Estimates, from a fitted model

# ML-estimated thermal conductivity κ [W/(m K)]; ML-estimated melting temperature T_m [K]
LiYS2, 3.29 1798
KY(MoO4)2, 3.06 1405
R-3c Cs4CaBr6, 0.51 975
Se0.88Te0.12, 1.13 553
GdSbSe2O, 1.49 1327
cubic Mg0.12Zn0.84Cd0.004Hg0.036Se (F-43m, no. 216), 2.68 1512
Nb0.885BIr, 12.5 2225
LaBiTe, 10.9 1635
BaFCaBiS3, 0.85 1397
TlCo6BiRu3O14, 2.81 1470
CaSi3Ag7P7, 1.67 1244
Ho2Zr2O7, 1.92 2556
Ta0.27P0.73, 12.8 1782
SrCoN, 5.3 1562
Zr6Ga3Bi6PO28, 1.34 1518
NiCN, 18.1 1135
CuCr1.9Sn0.1S4, 2.19 1459
R3m In3AsO3, 3.67 1495
Tl2ZnSiTe4, 0.499 969
Fe2Te3O8, 1.87 1039
BaSrSiS4, 0.97 1584
Zn0.89Be0.11Se, 5.1 1622
Sr6SiSn2, 0.69 1462
Sn0.2Si0.8, 28.9 1224